All results below come from a machine-learned surrogate that estimates what the named method would give; none is a calculation or measurement. Some random noise has been added.

For F at an interstitial site at the junction of WB and Si(110) (remark: an idealized interface), the interfacial dopant segregation energy at the ML-r2SCAN level of theory is about -1.8 eV.
The ML-r2SCAN segregation energy (final minus initial energy as the dopant leaves the semiconductor interior for the best interface site) for an interstitial Pt atom placed at the amorphous CaO-on-Si(001) interface (remark: an idealized interface; a learned potential made the glass) is -0.94 eV.
The ML-r2SCAN number for the best-site segregation energy (interface minus semiconductor interior) of interstitial H at the interface of Si(001) with an overlayer of CuSe2 (remark: an idealized interface) is -1.1 eV.
Property: dopant segregation energy (positive if the dopant prefers the semiconductor interior to every interface site); system: a single Ga atom replacing Si in the interfacial region of Ti5Sn3/Si(111) (remark: an idealized interface); ML-r2SCAN value: -0.6 eV.
For one Co atom in an interstitial position located at the Si(111)/Cu boundary (remark: an idealized interface), we find the ML-r2SCAN solute segregation energy (energy with the dopant at its preferred interface site less that with it in the semiconductor) to be -1.3 eV.
Entry for interstitial Ti placed at the amorphous Al0.6Nd0.4O1.5-on-Si(001) interface (remark: an idealized interface; a learned potential made the glass): ML-r2SCAN energy of segregation (dopant at the optimal interface site minus dopant in the semiconductor) = -1.13 eV.
Going by ML-r2SCAN, the dopant segregation energy (positive if the dopant prefers the semiconductor interior to every interface site) for interstitial Sc at the boundary between Si(111) and a film of TiNi3 (remark: an idealized interface) should be -2.9 eV.
ML-r2SCAN dopant segregation energy (best interface site relative to the semiconductor interior, negative if the interface is preferred) for one Li atom in an interstitial position located at the Ge(111)/Sn (white tin) boundary (remark: an idealized interface): -0.65 eV.
Note that the ML-r2SCAN segregation energy (energy change on moving the dopant from inside the semiconductor to its most stable interface site) for one W atom in an interstitial position sitting between the Sc3Si5 film and the Si(001) surface (remark: an idealized interface) is -2.4 eV.
The minimum segregation energy (interface minus semiconductor interior, at the most favourable site) for a single Ag interstitial at the plane of contact between Eu (bcc) and SiGe(001) (remark: an idealized interface), according to ML-r2SCAN, is -3.5 eV.
The segregation energy (final minus initial energy as the dopant leaves the semiconductor interior for the best interface site) for the N_Si substitutional defect in the interfacial region of amorphous Lu0.8Ti0.2O1.6/Si(001) (remark: an idealized interface; a learned potential made the glass), according to ML-r2SCAN, is -2.0 eV.
